Machine-learning estimates, not calculations

Crystal & Symmetry & System & Theory & Remark & Result \\
\hline
fcc platinum & Fm$\bar{3}$m, no. 225 & $\mathrm{V_{Pt}}$-mediated $\mathrm{Zr_{Pt}}$ diffusion & ML-r2SCAN meta-GGA & - & migration barrier 1.59 eV \\
4H-carborundum & - & silicon vacancy paired with an interstitial cobalt atom & estimated HSE06 hybrid DFT & - & complex binding energy (Fermi energy at mid-gap, energy cost of separating the pair) 3.42 eV \\
anatase TiO2 & I41/amd & K on Ti's site next to interstitial H & ML-estimated HSE06 hybrid DFT & shallow levels aren't counted & ε(2+/1+) − E$_{v}$ 1.05 eV \\
sapphire (aluminum(III) oxide) & - & iron substitutional on aluminum paired with an interstitial copper atom & ML-estimated HSE06 hybrid DFT & shallow levels aren't counted & ε(0/1-) − E$_{v}$ 6.66 eV \\
C & Fd-3m & interstitial Be next to interstitial Cu & ML-HSE06 hybrid DFT & - & complex binding energy ($\mathrm{Be_{i}}^{0}$ + $\mathrm{Cu_{i}}^{0}$ -> ($\mathrm{Be_{i}}$–$\mathrm{Cu_{i}}$)$^{0}$, energy cost of separating the pair) 1.7 eV \\
monoclinic ZrO2 & P21/c & Mg on Zr's site next to W on Zr's site & estimated HSE06 hybrid DFT & shallow levels aren't counted & ε(1-/2-) − E$_{v}$ 3.98 eV \\
zircon-type ZrSiO$_{4}$ & I4$_{1}$/amd, no. 141 & arsenic interstitial migration, +5 charge state & ML-HSE06 hybrid DFT & - & migration barrier 1.41 eV \\
polar orthorhombic hafnium(IV) oxide & Pca2$_{1}$, no. 29 & tungsten interstitial migration, neutral & surrogate r2SCAN meta-GGA & - & migration barrier 2.2 eV \\
wurtzite gallium mononitride & P6$_{3}$mc, no. 186 & carbon substitutional on gallium paired with a lutetium substitutional on gallium & surrogate HSE06 hybrid DFT & shallow levels aren't counted & ε(2+/1+) − E$_{v}$ 0.35 eV \\
h-BN & P63/mmc & K on B's site next to a vacancy of B & surrogate HSE06 hybrid DFT & shallow levels aren't counted & ε(2-/3-) − E$_{v}$ 4.75 eV \\
ordered Hf$_{0.5}$Zr$_{0.5}$O$_{2}$ & Pc, no. 7 & carbon substitutional on oxygen paired with an interstitial fluorine atom, ordered alloy & ML-estimated HSE06 hybrid DFT & shallow levels aren't counted & ε(4+/3+) − E$_{v}$ 1.97 eV \\
zinc-blende ZnS & F$\bar{4}$3m, no. 216 & strontium interstitial migration, +2 charge state & ML-estimated r2SCAN meta-GGA & - & migration barrier 1.18 eV \\